- Y2Mg2Si3O11 (P41212): ML-r2SCAN shifted to the HSE06 gap lowest photon energy with direct absorption coefficient α_dir ≥ 1 μm⁻¹ 7.2 eV
- orthorhombic Hg2K4SbAs3 (Cmc21): ML-r2SCAN+rVV10 shifted to the HSE06 gap lowest photon energy with direct absorption coefficient α_dir ≥ 1 μm⁻¹ 1.0 eV
- rhombohedral Ti2Sn2Sr3BaO12 (R3m): ML-r2SCAN shifted to the HSE06 gap lowest photon energy with direct absorption coefficient α_dir ≥ 1 μm⁻¹ 4.7 eV
- rhombohedral Ti3BiCs4S8 (R3m): ML-r2SCAN shifted to the HSE06 gap lowest photon energy with direct absorption coefficient α_dir ≥ 1 μm⁻¹ 1.7 eV
- monoclinic PbCdAg2Br6 (C2/c): ML-r2SCAN+rVV10 shifted to the HSE06 gap lowest photon energy with direct absorption coefficient α_dir ≥ 1 μm⁻¹ 3.6 eV
- CsSO3I (C2/m): ML-r2SCAN shifted to the HSE06 gap lowest photon energy with direct absorption coefficient α_dir ≥ 1 μm⁻¹ 4.5 eV
- monoclinic CrCoKS3 (P21/m): ML-r2SCAN shifted to the HSE06 gap lowest photon energy with direct absorption coefficient α_dir ≥ 1 μm⁻¹ 2.1 eV
- hexagonal Mo3WSe4S4 (P-6m2): ML-r2SCAN shifted to the HSE06 gap+SOC lowest photon energy with direct absorption coefficient α_dir ≥ 1 μm⁻¹ 1.7 eV
- cubic IrNaK2H6 (Fm-3m): ML-r2SCAN shifted to the HSE06 gap lowest photon energy with direct absorption coefficient α_dir ≥ 1 μm⁻¹ 5.1 eV
- tetragonal AlMg2LiS4 (I-4): ML-r2SCAN shifted to the HSE06 gap lowest photon energy with direct absorption coefficient α_dir ≥ 1 μm⁻¹ 5.0 eV
- orthorhombic SrSb2S4 (Cmcm): ML-r2SCAN+rVV10 shifted to the HSE06 gap lowest photon energy with direct absorption coefficient α_dir ≥ 1 μm⁻¹ 0.9 eV
- monoclinic K2GeOS2 (C2/m): ML-r2SCAN+rVV10 shifted to the HSE06 gap lowest photon energy with direct absorption coefficient α_dir ≥ 1 μm⁻¹ 4.4 eV
- tetragonal MgK3Cl5 (I4/mcm): ML-r2SCAN+rVV10 shifted to the HSE06 gap lowest photon energy with direct absorption coefficient α_dir ≥ 1 μm⁻¹ 6.3 eV
- monoclinic C12H14Mo2O4S (Pc): ML-r2SCAN+rVV10 shifted to the HSE06 gap lowest photon energy with direct absorption coefficient α_dir ≥ 1 μm⁻¹ 3.1 eV
- monoclinic Mo2MnCaNa2O10 (P21/m): ML-r2SCAN+U shifted to the HSE06 gap lowest photon energy with direct absorption coefficient α_dir ≥ 1 μm⁻¹ 3.3 eV
- monoclinic Pu2Ba2O7 (C2/m): ML-r2SCAN shifted to the HSE06 gap lowest photon energy with direct absorption coefficient α_dir ≥ 1 μm⁻¹ 2.7 eV
- CH4N3Cs (Pnma): ML-r2SCAN+rVV10 shifted to the HSE06 gap lowest photon energy with direct absorption coefficient α_dir ≥ 1 μm⁻¹ 5.7 eV
- triclinic Ni2LaSr3O8 (P1): ML-r2SCAN+U shifted to the HSE06 gap lowest photon energy with direct absorption coefficient α_dir ≥ 1 μm⁻¹ 1.5 eV
- cubic InNaFr2Cl6 (Fm-3m): ML-r2SCAN+rVV10 shifted to the HSE06 gap lowest photon energy with direct absorption coefficient α_dir ≥ 1 μm⁻¹ 4.9 eV
- Fr2TlScCl6 (Fm-3m): ML-r2SCAN shifted to the HSE06 gap lowest photon energy with direct absorption coefficient α_dir ≥ 1 μm⁻¹ 4.9 eV
- rhombohedral V15SbSi8O56 (R3): ML-r2SCAN shifted to the HSE06 gap lowest photon energy with direct absorption coefficient α_dir ≥ 1 μm⁻¹ 3.8 eV
- monoclinic Mn2BaKO5 (Cm): ML-r2SCAN+U shifted to the HSE06 gap lowest photon energy with direct absorption coefficient α_dir ≥ 1 μm⁻¹ 3.2 eV
- C20H22CdN8O6 (P-1): ML-r2SCAN+rVV10 shifted to the HSE06 gap lowest photon energy with direct absorption coefficient α_dir ≥ 1 μm⁻¹ 3.3 eV
- orthorhombic KBa4B3O9 (Ama2): ML-r2SCAN shifted to the HSE06 gap lowest photon energy with direct absorption coefficient α_dir ≥ 1 μm⁻¹ 6.2 eV